Surrogate-model predictions

Formula & Space group & Case & Theory & Result \\
\hline
HfZrO4 & Pc & extra, interstitial N atom beside I on the O site, an ordered alloy & ML-HSE06 & defect-pair binding energy for I_O(+3) + N_i(+3) → I_O–N_i(+6) -0.76 eV \\
monoclinic ZrO2 & P21/c & 1NN complex of Ba substituting for Zr with Sb occupying one Zr site & ML-estimated HSE06 & binding energy with pair and constituents neutral 2.8 eV \\
α-quartz SiO2 & - & Y substituting for Si in the first coordination shell of P on the Si sublattice & ML-HSE06 & binding energy (positive if they attract) (P_Si(+1) + Y_Si(-1) → P_Si–Y_Si(0)) 1.63 eV \\
rhombohedral LaAlO3 & R-3c & one Cl atom in an interstitial position adjacent to substitutional Na on the Al site & surrogate HSE06 & binding energy when E_F lies at the conduction band's bottom 0.31 eV \\
diamond cubic Si & - & chlorine in an interstitial position paired with vanadium in an interstitial position & ML-HSE06 & pairing energy (positive if bound) for neutral defects 1.41 eV \\
polar orthorhombic HfO2 & - & Te_O-Fe_i pair & ML-HSE06 & binding energy, neutral complex from neutral partners 0.54 eV \\
zircon-type ZrSiO4 & - & B on Si's site next to P on Si's site & surrogate HSE06 & pair binding energy (B_Si(+1) + P_Si(+1) → B_Si–P_Si(+2)) -0.19 eV \\
β-Ga2O3 & - & complex of Mo in place of one Ga atom and Na in place of one Ga atom & ML-HSE06 & binding energy (Fermi level at the conduction band's bottom) 0.11 eV \\